Estimated by a model fitted to DFT

estimated HSE06 gives interstitial F beside interstitial Cr in tetragonal SrTiO3 (space group I4/mcm) a pair binding energy (Cr_i(+2) + F_i(-1) → Cr_i–F_i(+1)) of 0.28 eV.
estimated HSE06 predicts that hafnium replacing a zirconium atom next to oxygen in place of one zirconium atom in monoclinic ZrO2 has a binding energy for Hf_Zr(0) + O_Zr(-3) → Hf_Zr–O_Zr(-3) of 0.2 eV.
ML-r2SCAN predicts that S substituting N and migrating via a N vacancy in the 0 charge state in Si3N4 (β-phase) has a migration enthalpy of 5.26 eV.
ML-HSE06 gives Zr in place of one Si atom beside a Ti_Zr substitution in ZrSiO4 (space group I41/amd) a binding energy (positive if they attract) (Fermi level at mid-gap) of 0.34 eV.
ML-HSE06 gives Sn on the Hf site next to a Li atom at an interstitial site in ferroelectric orthorhombic HfO2 a neutral-state association energy of 1.11 eV.
surrogate HSE06 gives Sc migration by the interstitial mechanism in SiC (space group P63mc) (4H, charge +3) an activation energy for migration of 2.5 eV.
ML-predicted HSE06 gives a complex of a single K interstitial and a single Y atom replacing Si at nearest-neighbour separation in alpha-quartz SiO2 a binding energy (positive if they attract) (between neutral defects) of 6.97 eV.
estimated HSE06 gives the C_Sb-V_Sb complex in GaSb-I a binding energy (positive if they attract) (C_Sb(-1) + v_Sb(-1) → C_Sb–v_Sb(-2)) of 0.04 eV.
surrogate HSE06 predicts that S at a site normally held by O and the Mg_Al substitutional defect side by side in θ-Al2O3 (remark: shallow levels aren't counted) has an energy of the +4/+2 transition above the valence band top of 0.81 eV.
surrogate HSE06 gives potassium on the hafnium site paired with a manganese atom at an interstitial site in Hf0.5Zr0.5O2 in hafnia's polar orthorhombic form, with Hf and Zr in alternate (001) planes a binding energy of the complex formed via K_Hf(-3) + Mn_i(+3) → K_Hf–Mn_i(0) of 2.36 eV.
ML-estimated HSE06 predicts that an extra Cl atom between lattice sites in the first coordination shell of F at an interstitial site in wurtzite GaN has a pair binding energy at total charge 0 of 1.3 eV.
ML-predicted HSE06 predicts that Ta on the Al site next to a Cr interstitial in wurtzite AlN has a Fermi-level-dependent binding energy at the conduction band's bottom of 1.62 eV.
surrogate r2SCAN predicts that Fe(i)(+3) in SnO (space group P4/nmm) (tetragonal) has a migration enthalpy of 0.75 eV.
ML-HSE06 gives Ni at an interstitial site in the first coordination shell of the Co_i defect in diamond cubic Si (space group Fd-3m) a binding energy associated with Co_i(+1) + Ni_i(0) → Co_i–Ni_i(+1) of 0.11 eV.
estimated HSE06 predicts that a complex of the O vacancy and a Mn interstitial in orthorhombic Si2N2O (remark: shallow levels aren't counted) has a +2/+1 transition level relative to the CBM (downward) of 4.75 eV.
ML-predicted HSE06 gives a nearest-neighbor pair of Se replacing an O atom and C in place of one O atom in cubic Y2O3 (space group Ia-3) a binding energy of the -2 complex of 0.44 eV.
ML-predicted HSE06 gives the first-neighbour pair formed by substitutional N on the O site and the C_Zn substitutional defect in wurtzite ZnO (remark: shallow levels aren't counted) a +5/+4 level, VBM-referenced of 0.24 eV.
surrogate HSE06 predicts that the As_Ge-Na_Ge pair in rutile GeO2 (space group P42/mnm) has a binding energy (positive if they attract) (As_Ge(+1) + Na_Ge(-1) → As_Ge–Na_Ge(0)) of 0.91 eV.
surrogate r2SCAN gives Pd migration by the interstitial mechanism in C (space group Fd-3m) (diamond-cubic, charge +2) a migration enthalpy of 3.22 eV.
ML-estimated HSE06 gives the Ba_Sn-Fe_i complex in rutile SnO2 a binding energy (positive if they attract) (Fermi level at mid-gap) of 2.49 eV.
ML-predicted r2SCAN gives interstitial cobalt diffusion in CdTe (space group F-43m) (zinc-blende, charge +3) a migration barrier of 0.76 eV.
ML-predicted r2SCAN gives Sb on interstitial sites [+3] in bixbyite Sc2O3 a migration barrier of 1.85 eV.
ML-estimated HSE06 predicts that the I_S-Ti_Mo pair in 2H-MoS2 has a complex binding energy, I_S(+1) + Ti_Mo(-2) → I_S–Ti_Mo(-1) of 1.18 eV.
estimated HSE06 gives Na at an interstitial site and a single Ag atom replacing Ge side by side in diamond-cubic Ge (space group Fd-3m) a binding energy for all-neutral constituents of 1.13 eV.
surrogate HSE06 predicts that a nearest-neighbor pair of a Nb atom occupying a Be site and a Mg_Be substitution in wurtzite BeO (remark: shallow levels aren't counted) has a transition level above valence band (0/-1) of 7.37 eV.
ML-r2SCAN gives the C_O–V_O complex, q = -2 in Y3Al5O12 (space group Ia-3d) (garnet) an activation energy for migration of 3.42 eV.
estimated HSE06 predicts that a C_i interstitial paired with an extra, interstitial Na atom in MgO (space group Fm-3m) has a pair binding energy (C_i(+2) + Na_i(+1) → C_i–Na_i(+3)) of -0.52 eV.
estimated r2SCAN predicts that Nb interstitial in the +2 charge state in YF3 (space group Pnma) (orthorhombic) has a migration barrier of 1.69 eV.
surrogate r2SCAN gives Sb migration by the interstitial mechanism in LaAlO3 (space group R-3c) (rhombohedral, charge +3) a hopping barrier for long-range diffusion of 1.79 eV.
ML-estimated HSE06 predicts that the nearest-neighbour configuration of a single Na interstitial and substitutional Al on the B site in cubic BN has an equilibrium binding energy at mid-gap of 0.13 eV.
estimated HSE06 predicts that one Ag atom in place of a host Zn atom next to Ag at a site normally held by Zn in crystalline InGaZnO4, with Ga and Zn ordered in rows has a charge-conserving binding energy for Ag_Zn(-1) + Ag_Zn(-1) → Ag_Zn–Ag_Zn(-2) of -0.32 eV.
ML-predicted HSE06 predicts that the Sc_W-Si_Se pair in 2H-WSe2 (space group P63/mmc) has a neutral-state association energy of 0.92 eV.